Approximate values from a learned model for possibly hypothetical materials

| Formula | Method | Remark | Result |
|---|---|---|---|
| In0.1875Al0.125Ga0.6875As0.125P0.875/Al0.8125Ga0.1875As on Al0.25Ga0.75P(001) | ML-HSE06 + SOC | this method failed a lab check | conduction band offset ΔE_c (positive if lower in In0.1875Al0.125Ga0.6875As0.125P0.875) -0.3 eV |
| In0.8125Ga0.1875As0.5P0.5/In0.8125Al0.0625Ga0.125As heterostructure on a (001) GaAs substrate | ML-HSE06 + SOC | this method failed a lab check | conduction band offset ΔE_c (positive if lower in In0.8125Ga0.1875As0.5P0.5) -0.2 eV |